A fitted model's guesses for materials that may not exist.

AgCu6 (space group Immm, No. 71) was studied in ML-DFT-r2SCAN, where its heat of formation equals 0.07 eV per atom.